Machine-learning estimates for materials that may not exist (not first-principles results):

amorphous N74Ga26 oxide | ML-r²SCAN+rVV10 (remark: a learned potential made the glass) | Young's modulus: 42.0 GPa
amorphous Cu51Ni20Ta19Zr10 | ML-r2SCAN meta-GGA (remark: a learned potential made the glass; the modulus is about 15% above a fully relaxed glass's) | Young's modulus: 111 GPa
(ZrO2)0.9(SrO)0.1 glass | ML-r²SCAN+rVV10 (remark: a learned potential made the glass) | Young's modulus: 127 GPa
Fe64Se36 glass | ML-r²SCAN+rVV10 (remark: a learned potential made the glass) | Young's modulus: 61 GPa
amorphous Si45P35Zr20 oxide | ML-r²SCAN+rVV10 (remark: a learned potential made the glass) | Young's modulus: 64 GPa
glassy Fe61Co21Y18 | ML-r2SCAN meta-GGA (remark: a learned potential made the glass; the modulus is about 15% above a fully relaxed glass's) | Young's modulus: 98 GPa
Al0.84Ta0.16O1.01N0.433 glass | ML-r²SCAN+rVV10 (remark: a learned potential made the glass) | Young's modulus: 173 GPa
amorphous Zn43Ga31Sn21B5 oxide | ML-r²SCAN+rVV10 (remark: a learned potential made the glass) | Young's modulus: 106 GPa
Si0.82Al0.18O0.746N0.776 glass | ML-r²SCAN+rVV10 (remark: a learned potential made the glass) | Young's modulus: 172 GPa
Si0.59La0.23Ca0.18O1.24N0.31 glass | ML-r²SCAN+rVV10 (remark: a learned potential made the glass) | Young's modulus: 89 GPa
amorphous Ga93H7 at 3.464 g/cm³ | ML-r²SCAN+rVV10 (remark: a learned potential made the glass) | Young's modulus: 182 GPa
Al50B15H35 glass (1.761 g/cm3) | ML-r²SCAN+rVV10 (remark: a learned potential made the glass) | Young's modulus: 66 GPa
glassy Fe60Ni17B23 | ML-r2SCAN meta-GGA (remark: a learned potential made the glass; the modulus is about 15% above a fully relaxed glass's) | Young's modulus: 174 GPa
amorphous Al79Sr21 oxide | ML-r²SCAN+rVV10 (remark: a learned potential made the glass) | Young's modulus: 107 GPa
In18As48Se34 glass | ML-r²SCAN+rVV10 (remark: a learned potential made the glass) | Young's modulus: 28.7 GPa
57.5Bi2O3·42.5TeO2 glass | ML-r²SCAN+rVV10 (remark: a learned potential made the glass) | Young's modulus: 40.8 GPa